Output of a DFT surrogate for known or invented materials (not first-principles results).

ML-HSE run on dolomite-type MgSn(BO₃)₂, boron-site beryllium (remark: further charges may be stable) finished: trap level Et − Ev (0/+) = 0.7 eV
ML-HSE run on BeAl₂C₂ (P3m1), carbon vacancy defect (remark: further charges may be stable) finished: trap level Et − Ev (0/+) = 1.7 eV
ML-r2SCAN with HSE06 band edges run on NaCa₂Si₃O₈(OH) (P-1), hydrogen vacancy defect (remark: further charges may be stable) finished: trap level Et − Ev (0/+) = 0.6 eV
ML-DD-RSH-CAM run on TiSn7O16 (Immm), interstitial H (remark: further charges may be stable) finished: trap level Et − Ev (0/+) = 3.8 eV
ML-r2SCAN+rVV10 with HSE06 band edges run on HgZn₂Se₃ (Cc), zinc-site aluminum (remark: further charges may be stable) finished: trap level Et − Ev (0/+) = 1.4 eV
ML-r2SCAN+rVV10 with HSE06 band edges run on ordered ZnTe₀.₅S₀.₅ (Cm), zinc-site aluminum (remark: further charges may be stable) finished: trap level Et − Ev (0/+) = 2.1 eV
ML-r2SCAN with HSE06 band edges run on Cu₂CdGeSe₃S (Cm), cadmium-site holmium (remark: further charges may be stable; 4f levels left out) finished: trap level Et − Ev (0/+) = 1.0 eV
ML-HSE run on Sr₂InF₇ (P2₁/c), fluorine self-interstitial (remark: further charges may be stable) finished: trap level Et − Ev (0/+) = 1.0 eV
ML-HSE run on Sr2ZnMoO6 (I4/m), interstitial H (remark: further charges may be stable) finished: trap level Et − Ev (0/+) = 3.1 eV
ML-HSE run on ordered Mg₀.₂₅Cd₀.₇₅S (P-43m), sulfur on the magnesium site (remark: further charges may be stable) finished: trap level Et − Ev (0/+) = 1.0 eV
ML-DD-RSH-CAM run on Y₃InO₆ (R-3), yttrium self-interstitial (remark: further charges may be stable) finished: trap level Et − Ev (0/+) = 5.6 eV
ML-r2SCAN with HSE06 band edges run on RbAgSO₄ (P31c), sulfur on the silver site (remark: further charges may be stable) finished: trap level Et − Ev (0/+) = 2.4 eV
ML-DD-RSH-CAM run on ordered OsGa₀.₅Al₁.₅ (Amm2), hydrogen interstitial (remark: further charges may be stable) finished: trap level Et − Ev (0/+) = 0.9 eV
ML-DD-RSH-CAM run on BaAl₄O₇ (Pmn2₁), barium-site potassium (remark: further charges may be stable) finished: trap level Et − Ev (0/+) = 1.0 eV
ML-HSE run on GeAsSe (C2/m), H on Se's site (remark: further charges may be stable) finished: trap level Et − Ev (0/+) = 0.5 eV
ML-HSE run on FeLuIr2Se6 (P21/m), Fe on Ir's site (remark: further charges may be stable) finished: trap level Et − Ev (0/+) = 0.0 eV
ML-HSE run on Cs₄La₃Be₁₂H₃₇ (Cmce), beryllium-site indium (remark: further charges may be stable) finished: trap level Et − Ev (0/+) = 3.4 eV
ML-HSE run on lanthanum yttrium oxide (Pnma), yttrium self-interstitial (remark: further charges may be stable) finished: trap level Et − Ev (0/+) = 5.1 eV
ML-HSE run on silica (C2/c), oxygen-site carbon (remark: further charges may be stable) finished: trap level Et − Ev (0/+) = 2.1 eV
ML-r2SCAN with HSE06 band edges run on BeGeP₂ (I-42d), germanium-site antimony (remark: further charges may be stable) finished: trap level Et − Ev (0/+) = 1.5 eV
ML-r2SCAN with HSE06 band edges run on SnB₂S₄ (Cccm), tin-site aluminum (remark: further charges may be stable) finished: trap level Et − Ev (0/+) = 1.4 eV
ML-DD-RSH-CAM run on MgSc2S4 (Fd-3m), interstitial Sc (remark: further charges may be stable) finished: trap level Et − Ev (0/+) = 3.1 eV
ML-r2SCAN with HSE06 band edges run on zinc indate (P2₁/c), indium on the zinc site (remark: further charges may be stable) finished: trap level Et − Ev (0/+) = 2.5 eV
ML-DD-RSH-CAM run on GdYS₃ (Pnma), sulfur on the gadolinium site (remark: further charges may be stable) finished: trap level Et − Ev (0/+) = 0.8 eV
ML-r2SCAN with HSE06 band edges run on Cu₂HgGeS₄ (Pmn2₁), copper-site manganese (remark: further charges may be stable) finished: trap level Et − Ev (0/+) = 1.2 eV
ML-r2SCAN with HSE06 band edges run on LiMg₄SbH₁₄W₂ (C2), magnesium self-interstitial (remark: further charges may be stable) finished: trap level Et − Ev (0/+) = 2.6 eV
ML-r2SCAN with HSE06 band edges run on ordered Sn₀.₈₇₅Ge₀.₁₂₅O₂ (Immm), hydrogen interstitial (remark: further charges may be stable) finished: trap level Et − Ev (0/+) = 2.8 eV
ML-HSE run on RaGa2SiS6 (P1), Si on Ga's site (remark: further charges may be stable) finished: trap level Et − Ev (0/+) = 3.1 eV
ML-HSE run on hafnium disulfide (R-3m), hafnium-site niobium (remark: further charges may be stable) finished: trap level Et − Ev (0/+) = 1.0 eV
ML-DD-RSH-CAM run on C₈H₆Cl₂O₂ (P-1), oxygen vacancy defect (remark: further charges may be stable) finished: trap level Et − Ev (0/+) = 1.4 eV
ML-HSE run on LuVO4 (I4/mmm), La on O's site (remark: further charges may be stable) finished: trap level Et − Ev (0/+) = 3.3 eV
ML-HSE run on NaLiNpS₃ (P2₁/m), neptunium-site magnesium (remark: further charges may be stable) finished: trap level Et − Ev (0/+) = 0.6 eV